Within ML-r2SCAN, monoclinic Mg-Ag-Ga compound Mg₄Ag₂Ga₅(100) (P2/m) is found to have an E_vac − E_F of 4.2 eV.